Machine-learning estimates, not calculations

formula & case & functional & result \\
\hline
monoclinic HfO2 & nearest-neighbor pair of an extra, interstitial Cu atom and interstitial Cu & surrogate HSE06 & binding energy (Fermi level at mid-gap) 0.14 eV \\
diamond cubic Si & Be_i-Cu_i pair & ML-HSE06 & stabilization energy of the pair in Be_i(0) + Cu_i(+1) → Be_i–Cu_i(+1) 0.61 eV \\